Estimates for ideal, clean interfaces

## rock-salt KI(110) on top of tetragonal AlGaAs₂(112) [zincblende (110)]
ML-r²SCAN+rVV10 results
work of separation per unit area: 0.3 J/m^2

## Pm-3m Ni3Si(110) on Ia-3 Sc2O3(110)
ML-r²SCAN+rVV10 results
remark: this method failed a lab check: work of separation
work of separation per unit area: 2.33 J/m^2

## cubic PtAl(110) on top of fcc Th(100)
ML-r²SCAN+rVV10 results
work of separation per unit area: 3.57 J/m^2

## cubic TiC(100) on top of cubic LaPb₃(110)
ML-r²SCAN+rVV10 results
work of separation per unit area: 1.34 J/m^2

## cubic LaB₆(111) on top of trigonal PtSe₂(0001)
ML-r²SCAN+rVV10 results
work of separation per unit area: 0.66 J/m^2

## tetragonal SnO₂(101) on top of cubic CoAl₂O₄(111)
ML-r²SCAN+rVV10 results
work of separation per unit area: 2.18 J/m^2

## P63mc MoN(11-20) on R-3m Ge4As2Te7(0001)
ML-r²SCAN+rVV10 results
remark: this method failed a lab check: work of separation
work of separation per unit area: 1.53 J/m^2

## cubic C(111) on top of tetragonal HgCdTe₂(100) [zincblende (110)]
ML-r²SCAN+rVV10 results
work of separation per unit area: 1.39 J/m^2

## Pm-3m NbO(100) on P4/mmm FeNi(101)
ML-r²SCAN+rVV10 results
work of separation per unit area: 3.93 J/m^2

## rhombohedral MoB₂(101̄4) on top of hexagonal Ru₇B₃(101̄0)
ML-r²SCAN+rVV10 results
work of separation per unit area: 4.11 J/m^2

## tetragonal TaO₂(100) on top of orthorhombic YCuS₂(001)
ML-r²SCAN+rVV10 results
remark: this method failed a lab check: work of separation
work of separation per unit area: 0.46 J/m^2

## P63/mmc Mg(0001) on P4/nmm InBi(102)
ML-r²SCAN+rVV10 results
work of separation per unit area: 0.8 J/m^2